Machine-learning estimates, not calculations

a Fm-3m ZrC(100)/Pnnm FeSe<sub>2</sub>(010) junction was studied in ML-estimated r2SCAN+rVV10 (remark: this method failed a lab check: work of separation), where its ideal work of separation equals 0.92 J/m².

Within ML-estimated r2SCAN+rVV10, the Mo<sub>2</sub>C(101)–CuPd(110) interface (remark: this method has passed no lab check, and failed one on pairs that react) is found to have an ideal work of separation of 3.54 J/m².

Within ML-estimated r2SCAN+rVV10, the CaSnO<sub>3</sub>(001)–Rh(111) interface (remark: this method failed a lab check: a work of adhesion's change between two substrates) is found to have an ideal work of separation of 1.97 J/m².

Within ML-estimated r2SCAN+rVV10, a Fm-3m YP(100)/I4<sub>1</sub>md NbAs(103) junction is found to have an ideal work of separation of 1.02 J/m².

Within ML-estimated r2SCAN+rVV10, a R-3 MgTiO<sub>3</sub>(0001)/Pnma MgB<sub>4</sub>(100) junction is found to have an ideal work of separation of 1.41 J/m².

Within ML-estimated r2SCAN+rVV10, a Fm-3m SrF<sub>2</sub>(111)/R-3m Cs<sub>2</sub>O(0001) junction is found to have an ideal work of separation of 0.27 J/m².

a Cmmm Ta<sub>5</sub>B<sub>6</sub>(010)/P4<sub>2</sub>/mnm Ti<sub>2</sub>N(110) junction was studied in ML-estimated r2SCAN+rVV10, where its ideal work of separation equals 5.01 J/m².

Pm-3n Mo3Si(100) on P63/mmc RhTe(10-10) was studied in ML-estimated r2SCAN+rVV10, where its ideal work of separation equals 2.78 J/m².

R-3c Ni3C(01-12) on P-4m2 CdZnTe2(100) [zincblende (110)] was studied in ML-estimated r2SCAN+rVV10 (remark: this method failed a lab check: work of separation), where its ideal work of separation equals 1.83 J/m².

Within ML-estimated r2SCAN+rVV10, a Fd-3m LiGa(110)/Fm-3m LiF(100) junction (remark: this method failed a lab check: work of separation) is found to have an ideal work of separation of 0.38 J/m².

a Pnma Cr<sub>3</sub>C<sub>2</sub>(001)/Pnma YCrO<sub>3</sub>(100) junction was studied in ML-estimated r2SCAN+rVV10 (remark: this method failed a lab check: work of separation), where its ideal work of separation equals 2.48 J/m².

a Fm-3m ThN(111)/C2/c MgGeO<sub>3</sub>(110) junction was studied in ML-estimated r2SCAN+rVV10 (remark: this method failed a lab check: work of separation), where its ideal work of separation equals 2.41 J/m².

Within ML-estimated r2SCAN+rVV10, a Fm-3m Rb<sub>2</sub>Se(110)/I-42m Cu<sub>2</sub>CdSnS<sub>4</sub>(001) junction is found to have an ideal work of separation of 0.72 J/m².

a R-3m Bi(01-12)/R-3m RbLuS<sub>2</sub>(0001) junction was studied in ML-estimated r2SCAN+rVV10 (remark: this method failed a lab check: work of separation), where its ideal work of separation equals 0.24 J/m².

Within ML-estimated r2SCAN+rVV10, a Cmcm LaRh(010)/Fd-3m LaPt<sub>2</sub>(111) junction is found to have an ideal work of separation of 2.08 J/m².

a P6<sub>3</sub>mc AlN(10-10)/C2/m MnPS<sub>3</sub>(001) junction was studied in ML-estimated r2SCAN+rVV10, where its ideal work of separation equals 0.61 J/m².

a Cmcm YGe(001)/Pnma Nb<sub>2</sub>C(100) junction was studied in ML-estimated r2SCAN+rVV10, where its ideal work of separation equals 2.6 J/m².

a Pm-3m Ti<sub>3</sub>AlN(110)/Pnma TiB(001) junction was studied in ML-estimated r2SCAN+rVV10, where its ideal work of separation equals 5.09 J/m².

an I4<sub>1</sub>/amd YSi<sub>2</sub>(103)/P4/mmm MnIr(101) junction was studied in ML-estimated r2SCAN+rVV10, where its ideal work of separation equals 3.1 J/m².

Within ML-estimated r2SCAN+rVV10, P6/mmm YGa2(10-11) on Fm-3m Cu(111) is found to have an ideal work of separation of 2.61 J/m².

Within ML-estimated r2SCAN+rVV10, a P4/mmm NbIr(101)/P6<sub>3</sub>/mmc Hf(0001) junction is found to have an ideal work of separation of 4.79 J/m².

Within ML-estimated r2SCAN+rVV10, a Pnnm In<sub>4</sub>Te<sub>3</sub>(010)/I-42m Cu<sub>2</sub>CdGeTe<sub>4</sub>(001) junction is found to have an ideal work of separation of 0.35 J/m².

I4/mcm Zr2Ni(211) on P6222 NbGe2(10-10) was studied in ML-estimated r2SCAN+rVV10, where its ideal work of separation equals 3.71 J/m².

Within ML-estimated r2SCAN+rVV10, a P6<sub>2</sub>22 TaGe<sub>2</sub>(10-11)/I4<sub>1</sub>/amd Sn(110) junction is found to have an ideal work of separation of 1.88 J/m².